Machine-learning estimates, not calculations

[ML-estimated r2SCAN+rVV10] KN₃(112) with a DyCl₃(010) overlayer: separation work = 0.29 J/m²
[ML-estimated r2SCAN+rVV10] LaGaO₃(100) with an OsAs₂(010) overlayer: separation work = 1.45 J/m²
[ML-estimated r2SCAN+rVV10] ZrGeO₄(001) with a NbAs₂(201̄) overlayer (remark: this method failed a lab check: work of separation): separation work = 0.97 J/m²
[ML-estimated r2SCAN+rVV10] SrMg₂Bi₂(0001) with a TaB₂(0001) overlayer (remark: this method failed a lab check: work of separation): separation work = 2.11 J/m²
[ML-estimated r2SCAN+rVV10] ScPt₃(110) with a TaS₂(0001) overlayer: separation work = 2.07 J/m²
[ML-estimated r2SCAN+rVV10] LaScO₃(001) with a Co₃O₄(110) overlayer: separation work = 2.62 J/m²
[ML-estimated r2SCAN+rVV10] Pm-3m LuPd(111) on C2/m CoGe(110): separation work = 3.14 J/m²
[ML-estimated r2SCAN+rVV10] CaMg₂N₂(0001) with a Ru(0001) overlayer (remark: this method failed a lab check: work of separation): separation work = 1.52 J/m²